- Si7Te12Pd14 [P312]: ML-r2SCAN meta-GGA density of states at the Fermi level 0.305 per eV per atom